Estimated by a model fitted to DFT

rutile GeO2, Nb on Ge's site next to Sc on Ge's site
functional: estimated HSE06
binding energy of the pair in charge state 0: 0.67 eV

h-BN (space group P63/mmc), Ba_B-Ga_N complex
functional: ML-estimated HSE06
binding energy at E_F = mid-gap: 3.13 eV

monoclinic ZrO2 (space group P21/c), one Be atom in place of a host Zr atom as a nearest neighbour of a single Nb atom replacing Zr
functional: ML-HSE06
charge-conserving binding energy for Be_Zr(-2) + Nb_Zr(0) → Be_Zr–Nb_Zr(-2): 0.18 eV

4H-SiC, complex of Cr in place of one C atom and P in place of one C atom
functional: ML-estimated HSE06
neutral-state association energy: 0.66 eV

zircon-type ZrSiO4, Sn on the Si sublattice as a nearest neighbour of the As-on-O substitution
functional: ML-predicted HSE06
remark: shallow levels aren't counted
energy of the 0/-1 transition below the conduction band bottom: 3.43 eV

2H-MoS2, Al_Mo-Se_S complex
functional: ML-HSE06
E_B (neutral): 0.05 eV

Al2O3 (space group R-3c), migration of interstitial manganese, corundum, charge 0
functional: ML-predicted HSE06
activation energy for migration: 2.36 eV

A-La2O3, N_O-Nb_La pair
functional: estimated HSE06
binding energy of the +1 complex: 1 eV

cubic diamond (C), nearest-neighbour configuration of the C interstitial and the Ni interstitial
functional: ML-HSE06
binding energy (positive if they attract) (C_i(-1) + Ni_i(-1) → C_i–Ni_i(-2)): 2.98 eV

rock-salt MgO, B_Mg-O_i pair
functional: ML-HSE06
neutral complex dissociation energy: 2.94 eV

HfO2 (space group Pca21), complex of Fe in place of one Hf atom and substitutional Sr on the Hf sublattice
functional: ML-HSE06
binding energy (attraction positive) for Fe_Hf(0) + Sr_Hf(-1) → Fe_Hf–Sr_Hf(-1): 0.85 eV

bixbyite In2O3 (space group Ia-3), Ga on In's site next to interstitial Ni
functional: ML-predicted HSE06
pair binding energy at total charge +1: 0.35 eV

rutile TiO2 (space group P42/mnm), complex of tantalum replacing a titanium atom and interstitial cobalt
functional: ML-predicted HSE06
stabilization energy of the pair in Ta_Ti(+1) + Co_i(+3) → Ta_Ti–Co_i(+4): -0.02 eV

wurtzite ZnO, 1NN complex of an extra N atom between lattice sites with In substituting for Zn
functional: ML-HSE06
remark: shallow levels aren't counted
+2/+1 level relative to the VBM: 0.41 eV

sinoite (Si2N2O), interstitial Ni atom and the Nb-on-Si substitution side by side
functional: ML-HSE06
fixed-charge binding energy for Nb_Si(0) + Ni_i(0) → Nb_Si–Ni_i(0): 0.66 eV

zinc-blende GaSb, extra O atom between lattice sites with Cu substituting for Ga as its nearest neighbour
functional: estimated HSE06
binding energy (positive if they attract) (Fermi level at the conduction band's bottom): 0.02 eV

zinc-blende GaAs, F_As-Cu_i complex
functional: ML-HSE06
remark: shallow levels aren't counted
+3/+1 thermodynamic level below the CBM: 1.13 eV

TiN (space group Fm-3m), N-site Ru with an adjacent N vacancy, rock-salt
functional: ML-predicted r2SCAN
migration barrier: 3.9 eV

CdTe (space group F-43m), vacancy-mediated antimony diffusion, zinc-blende, on Cd's site, paired with a vacancy of Cd, charge +1
functional: ML-estimated r2SCAN
energy barrier for diffusion (excluding formation): 1.6 eV

InP (space group F-43m), platinum migration by the interstitial mechanism, zinc-blende, charge +1
functional: ML-predicted r2SCAN
rate-limiting migration barrier: 0.59 eV

wurtzite BeO, Ca replacing a Be atom next to N substituting for O
functional: surrogate HSE06
neutral-state association energy: 0.44 eV

Ge, Cr_Ge-V_Ge pair carrying total charge -2, diamond-cubic
functional: ML-r2SCAN
migration barrier: 1.23 eV

rhombohedral LaAlO3, first-neighbour pair formed by the Na-on-Al substitution and Zn substituting for La
functional: ML-HSE06
energy gain upon Na_Al(+1) + Zn_La(0) → Na_Al–Zn_La(+1): 1.4 eV

beta-Ga2O3 (space group C2/m), one F atom in an interstitial position next to Hf occupying one Ga site
functional: surrogate HSE06
energy released by the reaction Hf_Ga(+1) + F_i(-1) → Hf_Ga–F_i(0): 1.01 eV

cuprite Cu2O, Ni_i defect and Sn substituting for Cu side by side
functional: estimated HSE06
binding energy (positive if they attract) (Sn_Cu(+1) + Ni_i(+1) → Sn_Cu–Ni_i(+2)): -0.49 eV

zinc-blende ZnS (space group F-43m), complex of Y at a Zn site and an extra, interstitial N atom
functional: estimated HSE06
remark: shallow levels aren't counted
+2/+1 level relative to the VBM: 0.27 eV

CuAu-I ordered InGaAs2 (space group P-4m2), nearest-neighbour configuration of one Al atom in place of a host In atom and a single C atom replacing As, an ordered alloy
functional: ML-HSE06
binding energy (Fermi level at the conduction band's bottom): -0.09 eV

w-AlN, lanthanum substituting for aluminum paired with an extra, interstitial nitrogen atom
functional: estimated HSE06
charge-neutral pair binding energy: 0.46 eV

bixbyite Sc2O3, In_Sc substitution paired with K on the Sc site
functional: ML-HSE06
charge-conserving binding energy for In_Sc(0) + K_Sc(+2) → In_Sc–K_Sc(+2): 0.26 eV

bulk 2H-WS2, C on the S sublattice in the first coordination shell of the Na-on-W substitution
functional: estimated HSE06
reaction energy gain for C_S(0) + Na_W(-1) → C_S–Na_W(-1): 1.16 eV

zinc-blende ZnTe, interstitial S atoms in the 0 charge state
functional: ML-predicted HSE06
long-range migration barrier: 0.68 eV

Hf0.5Zr0.5O2 in hafnia's polar orthorhombic form, with Hf and Zr in alternate (001) planes, Zn replacing a Hf atom beside Sr at a Hf site
functional: ML-estimated HSE06
remark: shallow levels aren't counted
transition level for -1/-2 relative to the VBM: 1.26 eV